Surrogate-model predictions

According to estimated HSE06, a silver atom occupying a boron site next to cadmium substituting for boron in cubic BN has a E_B (neutral) of 1.01 eV.
At the surrogate HSE06 level, Sn on Si's site next to Te on N's site in β-Si3N4 (remark: shallow levels aren't counted) shows a transition level above valence band (-1/-2) of 5.65 eV.
At the ML-HSE06 level, a single Cl interstitial and the F_i defect on neighbouring sites in 4H-SiC (remark: shallow levels aren't counted) shows a ε(0/-2) − E_V of 2.88 eV.
At the ML-estimated HSE06 level, a complex of a P atom occupying a Si site and a Fe_i interstitial in diamond cubic Si (Fd-3m) shows a complex binding energy, P_Si(+1) + Fe_i(+1) → P_Si–Fe_i(+2) of -0.47 eV.
At the ML-predicted HSE06 level, the Hf_Ga substitutional defect and C substituting for N on neighbouring sites in hexagonal GaN shows a complex binding energy for total charge 0 of 0.5 eV.
At the estimated HSE06 level, Mo on Zr's site next to Re on Zr's site in m-ZrO2 (remark: shallow levels aren't counted) shows a CBM-referenced depth of ε(-1/-2) of 0.35 eV.
At the ML-HSE06 level, substitutional Ga on the P sublattice paired with an extra, interstitial Cu atom in zinc-blende InP (F-43m) shows a pair binding energy at total charge +1 of 0.39 eV.
According to ML-predicted HSE06, the Al interstitial paired with Mg on the Al sublattice at nearest-neighbour distance in w-AlN has a complex binding energy for total charge 0 of 0.93 eV.
According to estimated HSE06, the Mg_W substitutional defect with the F-on-S substitution as its nearest neighbour in 2H-WS2 (remark: shallow levels aren't counted) has a 0/-1 level below the conduction band minimum of 1.31 eV.
At the ML-estimated r2SCAN level, Re substituting Ti and migrating via a Ti vacancy in C54 TiSi2 shows a migration enthalpy of 4.72 eV.
According to ML-HSE06, a complex of a titanium atom occupying a cadmium site and a manganese interstitial in zinc-blende CdTe has a defect-pair binding energy for Ti_Cd(+1) + Mn_i(+1) → Ti_Cd–Mn_i(+2) of 0.06 eV.
At the estimated HSE06 level, interstitial tin diffusion in GaSb (F-43m) (zinc-blende, charge -2) shows a hopping barrier for long-range diffusion of 1.1 eV.